Ge4Pd3PtO12 in C2/c was studied in ML-r²SCAN+U, where its K_0 equals 128 GPa.
Within ML-r2SCAN meta-GGA, Ta4Ti3GeRu4W in Imma is found to have a K_0 of 236 GPa.
MgGa2SiN4 in Pmn21 was studied in ML-r²SCAN+rVV10, where its K_0 equals 197 GPa.
SnTe3O8 in Ia-3 was studied in ML-r2SCAN meta-GGA, where its K_0 equals 47.5 GPa.
Within ML-r2SCAN meta-GGA, Ag6V2O5(SbO4)2 in C2/c is found to have a K_0 of 74 GPa.
TiWN3 in C2/m was studied in ML-r2SCAN meta-GGA, where its K_0 equals 252 GPa.
Within ML-r2SCAN meta-GGA, Mg3In6B4S18 in Fd-3m is found to have a K_0 of 75 GPa.
Within ML-r2SCAN meta-GGA, Al4In3Cu16Pd in P2/m is found to have a K_0 of 133 GPa.